According to ML-r2SCAN+rVV10, without spin-orbit coupling, averaged at 300 K, over all directions, KRb2PO4 [C2/c] has an avg. m$_{h}$* of 12.1 mₑ.
At the ML-r2SCAN+rVV10 level, BaNb$_{7}$O$_{9}$(001) deposited on ZnAl$_{2}$Se$_{4}$(100) (remark: this method failed a lab check) shows a work per unit area to separate the interface into two free surfaces of 0.59 J/m^2.
At the ML-r²SCAN level, Ti$_{2}$MoCr intermetallic [No. 123] shows an E$_{f}$ of 0.01 eV per atom.
According to ML-r2SCAN with HSE06 band edges, GaAs(001) with an AuPb$_{2}$ overlayer (remark: this method failed a lab check) has a Φ$_{Bn}$ of 0.84 eV.